Predictions of a model fitted to DFT (not simulated directly).

ML-r²SCAN+U run on FePb4O5 (P-1), at T = 300 K finished: κ_lat without phonon-isotope scattering = 1.45 W/(m K)
ML-r²SCAN+D4 run on SbAsCoS2 (Pmn21) finished: incompressibility = 65 GPa
ML-r²SCAN run on SnHgCu2SeS3 (2 0 1) surface (Cm) finished: surface energy per unit area = 0.41 J/m²
ML-HSE run on Rb4HfO4 (P-1), interstitial Rb (remark: further charges may be stable) finished: (1+/0) charge transition level above the VBM = 4.04 eV
ML-r²SCAN+U and PBEsol+U run on K4Cu3O5B (Pnma) finished: ε∞ = 3.18
ML-r²SCAN run on Ag, Zr as a dilute alloying solute finished: ΔH_sol (elemental solute reference) = 0.39 eV
ML-r²SCAN run on ZnAgBa2 (P4/mmm), neutral Ag vacancy, at the Ag-rich extreme finished: ΔEf = 0.46 eV
ML-r²SCAN run on a-Si0.65Al0.28Y0.04Ta0.03O1.855 (remark: a learned potential made the glass) finished: predicted energy gap including band tails = 4.53 eV
ML-r²SCAN with HSE06 band edges run on V3Sn on diamond(001) (remark: this method failed a lab check) finished: n-type Schottky barrier = 3.75 eV
ML-r²SCAN+rVV10 with HSE06 band edges run on Fm-3m ZrO2 (111) with an I41/amd Mo2N (001) overlayer (remark: this method failed a lab check) finished: n-type Schottky barrier = 1.09 eV
ML-r²SCAN run on FeMnSi (P3m1) finished: mean linear CTE at 300 K = 10.4 10⁻⁶/K
ML-r²SCAN+rVV10 run on Ca-terminated orthorhombic perovskite-type CaTiO3 (010) with a Zn (0001) overlayer (remark: this method failed a lab check) finished: ideal work of separation = 0.77 J/m²
ML-r²SCAN run on KBe2BO3F2 (R-3c), at T = 300 K finished: κ_lat without phonon-isotope scattering = 3.5 W/(m K)
ML-r²SCAN run on In (I4/mmm), Ir as a dilute alloying solute finished: ΔH_sol (elemental solute reference) = 0.75 eV
ML-r²SCAN+rVV10 run on FeSi-type CoSi (001) with a Zn (0001) overlayer (remark: this method failed a lab check) finished: ideal work of separation = 2.02 J/m²
ML-r²SCAN+rVV10 run on Ni(001) on Li3PO4(110) (lithiophosphate structure) (remark: this method failed a lab check) finished: ideal work of separation = 0.70 J/m²